Estimates for ideal, clean interfaces

formula, method, remark, work of separation [J/m²]
P63/mmc Co(0001) on P4/mbm Mo3B2(110), estimated r2SCAN+rVV10, -, 5.66
tetragonal Sr2Nb5O9(001) deposited on full-Heusler Co2FeAl(110), estimated r2SCAN+rVV10, -, 1.79
trigonal SrMg2N2(10-11) deposited on chalcopyrite CuAlTe2(110), estimated r2SCAN+rVV10, -, 0.92
Cu3Au-type NbIr3(111) deposited on hexagonal BaNiO3(10-10), estimated r2SCAN+rVV10, this method failed a lab check: work of separation, 1.75
orthorhombic InS(101) deposited on orthorhombic OsAs2(010), estimated r2SCAN+rVV10, -, 1
monoclinic Pt3Si(10-1) deposited on hexagonal Hf5Ge3(10-10), estimated r2SCAN+rVV10, -, 4.9
cubic PdCu3(100) deposited on cubic C(111), estimated r2SCAN+rVV10, this method failed a lab check: work of separation, 3.85
tetragonal ZnSnAs2(110) deposited on tetragonal Bi2OS2(001), estimated r2SCAN+rVV10, -, 0.39
Pm-3m FeRh(110) on Pnma BaCu2S2(001), estimated r2SCAN+rVV10, this method failed a lab check: work of separation, 2.54
Al3Sc(111)/CoSi2(111) (fluorite type) stack, estimated r2SCAN+rVV10, "this method has passed no lab check, and failed one on pairs that react", 2.7
hexagonal Co(10-11) deposited on monoclinic Sc2Si2O7(110), estimated r2SCAN+rVV10, this method failed a lab check: work of separation, 0.97
cubic Fe(110) deposited on tetragonal LaCuOSe(101), estimated r2SCAN+rVV10, this method failed a lab check: work of separation, 1.85
cubic NiAl(111) deposited on rhombohedral BaSiF6(10-10), estimated r2SCAN+rVV10, this method failed a lab check: work of separation, 0.38
tetragonal Dy2O2Te(103) deposited on tetragonal AgAlS2(101), estimated r2SCAN+rVV10, -, 0.83
tetragonal SrWO4(001) deposited on rhombohedral LaAlO3(01-12), estimated r2SCAN+rVV10, -, 1.16
half-Heusler YNiSb(110) deposited on monoclinic ZrS3(001), estimated r2SCAN+rVV10, -, 1.21
NaCl-type ThP(100) deposited on tetragonal Hf3Te2(001), estimated r2SCAN+rVV10, -, 0.72
Pnma SrIn2O4(001) on Fm-3m HoN(100), estimated r2SCAN+rVV10, -, 1.59
Fm-3m Cu(100) on P41212 SiO2(100), estimated r2SCAN+rVV10, this method failed a lab check: work of separation, 1.98
R-3m Bi2Se3(0001) on R-3c Cr2O3(0001), estimated r2SCAN+rVV10, -, 0.41
cubic YMg(100) deposited on tetragonal Ti3Ge(110), estimated r2SCAN+rVV10, -, 2.36
tetragonal NbRu(101) deposited on monoclinic TiO(20-1), estimated r2SCAN+rVV10, -, 3.31
Zn(0001)/MoC(10−11) (tungsten carbide type) stack, estimated r2SCAN+rVV10, "this method has passed no lab check, and failed one on pairs that react", 2.48
cubic PrH2(110) deposited on rhombohedral As(0001), estimated r2SCAN+rVV10, -, 1.01